# Neural-network predictions (not calculations)

Crystal, Symmetry, Method, Average linear thermal expansion coefficient at room temperature [ppm/K]
tetragonal Ta2In3Ni2Ag, "I4/mcm, no. 140", ML-r²SCAN, 11.6